Estimated by a model fitted to DFT

| Compound | Symmetry | Case | Functional | Result |
|---|---|---|---|---|
| diamond cubic Si | - | one Cu atom in an interstitial position adjacent to an extra Mn atom between lattice sites | ML-predicted HSE06 | binding energy (positive if they attract) (Cu_i(+1) + Mn_i(+1) → Cu_i–Mn_i(+2)) 0.1 eV |
| wurtzite AlN | P63mc | As on N's site next to Sc on Al's site | ML-estimated HSE06 | binding energy of the +4 complex 0.66 eV |
| germanium | - | complex of P at a Ge site and Te replacing a Ge atom | ML-HSE06 | pair binding energy for a Fermi level at the valence band's top -1.01 eV |
| 2H-MoS2 | - | interstitial Cr next to interstitial F | estimated HSE06 | binding energy of the 0 complex 0.58 eV |
| wurtzite GaN | - | single Y atom replacing Ga with S substituting for N as its nearest neighbour | estimated HSE06 | binding energy (positive if they attract) (S_N(+1) + Y_Ga(0) → S_N–Y_Ga(+1)) -0.15 eV |
| HfO2 | Pca21 | Ni_i defect next to an interstitial Mn atom | surrogate HSE06 | energy gain upon Mn_i(0) + Ni_i(0) → Mn_i–Ni_i(0) 0.47 eV |
| zinc-blende SiGe | F-43m | Al at a site normally held by Ge and P occupying one Ge site on neighbouring sites, an ordered alloy | ML-estimated HSE06 | binding energy with the Fermi level at the valence band's top 0.36 eV |
| 3C-SiC | F-43m | one Co atom in place of a host Si atom directly beside the O_C substitutional defect | ML-HSE06 | neutral complex dissociation energy 2.7 eV |